* La₃AgGeS₇ [P6₃, hexagonal], Ge-on-S antisite defect (Ge(S)): ML-HSE (remark: further charges may be stable) trap level Et − Ev (-/0) 1.84 eV